Estimates, from a fitted model

For each compound: ML-estimated shear modulus [GPa]; ML-estimated Debye temperature [kelvin]; ML-estimated polycrystalline bulk modulus [GPa]; ML-estimated thermal conductivity [W/(m K)]; ML-estimated melting point [kelvins]
AlBCo = 110 676 176 24 1600
Ba₂CrCu₃O₇ = 39 330 89 1.6 1500
AlSn2 = 24 239 56 39 610
In1.92Sc0.08O3 = 64 426 178 8 2100
Cu₀.₁Pd₀.₉ = 52 287 186 73 1700
LiGa₀.₃Al₀.₇Ge (#216) = 52 452 61 6.4 1100
Ti₂AlC₀.₉₃N₀.₀₇ = 110 715 145 37 2300
CsLu₃TiTl₂F₁₆ = 20 225 42.2 0.9 950
NbH5 = 23 398 41.7 16 480
Te₃Sb = 15 151 28.7 6.2 730
Al0.8Ni6.32Mo0.8272Ti0.0528 = 90 438 201 19 1600
BeCo₂F₆ = 34 435 71 3.4 1100
ordered Li₀.₅Cs₁.₅O = 7.3 136 20.7 0.9 790
Co0.6Mn1.4SiO4 = 52 527 132 2.8 1600
MnZn(CO₃)₂ = 48 513 118 3.2 1200
Ca₃NNa = 13 283 28.9 24 1000